Surrogate-model predictions

We ran estimated r2SCAN+rVV10 on a WC(10-10) (P-6m2)/Ir2P(100) (Fm-3m) stack and found that its work of separation is 6.36 J/m². We ran estimated r2SCAN+rVV10 on a TaS2(0001) (P6_3/mmc)/Zr3GeO8(101) (I-42m) stack (remark: this method failed a lab check: work of separation) and found that its work of separation is 0.51 J/m².